Calculated results with some random noise added

compound, space group, system, method, remark, result
wurtzite GaN, -, Mn on Ga's site next to Sn on Ga's site, approximate HSE06, -, binding energy of the pair in charge state 0 0.4 eV
θ-Al2O3, C2/m, F substituting for O next to a single O vacancy, approximate HSE06, -, binding energy (positive if they attract) (F_O(+1) + v_O(0) → F_O–v_O(+1)) 0.63 eV
monoclinic HfO2, -, Mg on Hf's site next to a vacancy of O, approximate HSE06, -, binding energy (positive if they attract) (Mg_Hf(-2) + v_O(0) → Mg_Hf–v_O(-2)) -0.17 eV
bulk 2H-MoS2, -, Se on S's site next to interstitial H, approximate HSE06, -, neutral complex dissociation energy 0.18 eV
α-quartz SiO2, P3221, Ge-on-Si substitution in the first coordination shell of the C_O substitutional defect, approximate HSE06, C_O–Ge_Si can rearrange into a lower defect, binding energy (positive if they attract) (between neutral defects) 0.14 eV
silicon, -, single S atom replacing Si directly beside Al occupying one Si site, approximate HSE06, -, binding energy (positive if they attract) (between neutral defects) 2.36 eV
monoclinic ZrO2, -, C_O substitution paired with a H atom at an interstitial site, approximate HSE06, -, binding energy for C_O(+2) + H_i(+1) → C_O–H_i(+3) 1.28 eV
cubic Y2O3, Ia-3, nearest-neighbour configuration of Zr on the Y sublattice and the Zr-on-Y substitution, approximate HSE06, -, Fermi-level-dependent binding energy at mid-gap -0.51 eV
zinc-blende InP, F-43m, O on P's site next to Zn on In's site, approximate HSE06, -, binding energy (positive if they attract) (O_P(+1) + Zn_In(-1) → O_P–Zn_In(0)) 0.94 eV
rhombohedral LaAlO3, -, Hf on Al's site next to Si on Al's site, approximate HSE06, -, charge-conserving binding energy for Hf_Al(+1) + Si_Al(+1) → Hf_Al–Si_Al(+2) 0.07 eV
bulk 2H-WSe2, -, nearest-neighbor pair of a V_W vacancy and a Cl atom occupying a Se site, approximate HSE06, -, pair binding energy at total charge -2 2.56 eV
tetragonal SrTiO3, I4/mcm, complex of Na substituting for Sr and Mg occupying one Ti site at nearest-neighbour separation, approximate HSE06, "sensitive to the host's soft mode; the perfect host can distort, which the reference lacks; the host may rearrange around Mg_Ti–Na_Sr(-1); the host may rearrange around Mg_Ti(0)", fixed-charge binding energy for Mg_Ti(0) + Na_Sr(-1) → Mg_Ti–Na_Sr(-1) 0.16 eV
beta-Ga2O3, C2/m, Mg occupying one Ga site with a single Ga vacancy as its nearest neighbour, approximate HSE06, Mg_Ga–v_Ga(0) can rearrange into a lower defect; Mg_Ga–v_Ga can rearrange into a lower defect; v_Ga can rearrange into a lower defect, binding energy of the neutral pair 0.94 eV
4H-SiC, P63mc, vacancy on the Si sublattice and the Sc-on-Si substitution side by side, approximate HSE06, Sc_Si–v_Si(0) can rearrange into a lower defect; the host may rearrange around Sc_Si–v_Si(0); Sc_Si–v_Si can rearrange into a lower defect; v_Si can rearrange into a lower defect, "binding energy, neutral complex from neutral partners 1.04 eV"
HfZrO4, Pc, "complex of N substituting for O and substitutional Sr on the Hf sublattice, an ordered alloy", approximate HSE06, the host may rearrange around N_O–Sr_Hf(+6); N_O–Sr_Hf(+6) may not be converged; the host may rearrange around N_O(+7); N_O(+7) may not be converged; the host may rearrange around Sr_Hf(+2), equilibrium binding energy at the host's own trapped hole's level 0.36 eV
wurtzite AlN, -, Hf occupying one Al site next to a single Sc atom replacing Al, approximate HSE06, -, binding energy (positive if they attract) (Hf_Al(0) + Sc_Al(0) → Hf_Al–Sc_Al(0)) 0.58 eV